Machine-learning estimates, not calculations

compound; functional; remark; work of separation W_sep [J/m^2]
monoclinic Sr2Ru3O10(10-1) on rhombohedral LiCoO2(10-14); ML-predicted r2SCAN+rVV10; this method failed a lab check: work of separation; 1.77